# Output of a DFT surrogate

We ran ML-HSE06 + spin-orbit coupling on GaP/GaAs on GaAs(001) (remark: this method failed a lab check) and found that its conduction band lineup (second layer measured from the first layer) is -0.01 eV.
When the Ge0.78125Si0.21875/Ge0.46875Si0.53125 interface, strained to Si0.25Ge0.65625Sn0.09375 (110) is calculated with ML-HSE06 + spin-orbit coupling (remark: this method failed a lab check), the valence band lineup (first layer measured from the second layer) is 0.19 eV.
We ran ML-r²SCAN+rVV10 on Ta6W5Ir (Immm) and found that its K0 is 274 GPa.
We ran ML-r2SCAN on a dilute solid solution of arsenic in γ-nickel and found that its dissolution energy from the elemental solute is -0.35 eV.
When the point defect Vac_Ca⁰ in calcium silicon nitride (I-42d) (Ca-rich) is calculated with ML-r2SCAN, the formation energy is 6.30 eV.
We ran ML-r²SCAN+rVV10 on LaAuSe2 (I4cm) (temperature: 300) and found that its isotope-pure κph at room temperature, averaged over directions (BTE, r2SCAN) is 0.88 W/(m K).
We ran ML-r2SCAN on TiN on c-BN(110) and found that its interfacial energy is 3.84 J/m^2.
We ran ML-HSE06 on the point defect P_S in zinc sulphide (R3m) (remark: further charges may be stable) and found that its (0/-) thermodynamic transition level above the valence band edge is 0.98 eV.